| Compound | Space group | Case | Functional | Remark | Result |
|---|---|---|---|---|---|
| La5MnO16Os3 | P-1, No. 2 | at 300 K | ML-r²SCAN+U | - | isotopically pure κph 3.10 W m-1 K-1 |
| InGaP (In fraction 0.375)/GaAsSb (Sb fraction 0.5) heterojunction (substrate: In0.4375Ga0.5625As(001)) | - | - | ML-HSE06+SOC | this method failed a lab check | hole barrier from In0.375Ga0.625P into GaAs0.5Sb0.5 -0.64 eV |
| CaS3 (101) surface | P-421m, No. 113 | - | an ML model of the study of adsorption in HSE06 (starting from r²SCAN's structures) | - | energy of hydrogen adsorption with the Heyd–Scuseria–Ernzerhof (HSE06) functional 0.29 eV |
| HfSeTe in bilayer form | - | - | ML-r²SCAN+rVV10 | this method failed a lab check | separation work 0.292 J m-2 |
| AuF6Ge | P-1, No. 2 | - | ML-r2SCAN | - | shear elastic modulus 13.7 GPa |
| Na2SrGeS4 | I-42m | - | ML-HSE06 | - | estimated Eg 3.57 eV |
| monolayer TiS3 on Sn(100) | - | - | ML-r²SCAN+rVV10 | - | unrelaxed work of separation W_sep 0.43 J m-2 |
| Cd2Cr5F20In2 | R-3, No. 148 | interchange of one Cd atom and one Cr atom, charge: 0 | ML-r²SCAN+U | - | swap energy ΔE_swap for two nearby atoms 1.02 eV |
| BaAu2 | Imma | (211) surface | ML-r2SCAN | - | E_vac − EF 2.77 eV |
| GaHTe | Cm, No. 8 | - | ML-r²SCAN+rVV10 | - | electron band mass 0.37 m₀ |
| amorphous Si62Y27P11 oxynitride with 10% N | - | - | ML-r²SCAN with HSE06's shift | a learned potential made the glass; this method failed a lab check | estimated E_Tauc 5.85 eV |
| CdTe (110) covered by Cu2Sb | - | - | ML-r²SCAN with HSE06 band edges | this method failed a lab check | electron injection barrier 0.33 eV |
| CaCdSe2 | P3m1, No. 156 | Se on the Cd site | ML-r²SCAN+rVV10 with HSE06 band edges | further charges may be stable | (+1/0) defect level above the top of the valence band 0.63 eV |
| cubic ZrO2 (110)/cubic ZrMo2 (111) interface | - | - | ML-r²SCAN+rVV10 | this method failed a lab check | interface separation energy 2.84 J m-2 |
| amorphous SiO2/HfO2 stack with an oxide layer whose cations are 50% silver and 50% tantalum | - | - | ML-r2SCAN | a learned potential made the glass; this method failed a lab check; the HfO2 is largely crystalline | threshold voltage shift -0.670 V |
| Sr3Ac2UN6 | C2/m | Fe on U's site, in the growth that favours it most | ML-r²SCAN with HSE06 band edges | further charges may be stable | formation energy ΔEf with the Fermi level at the center of the bandgap 2.80 eV |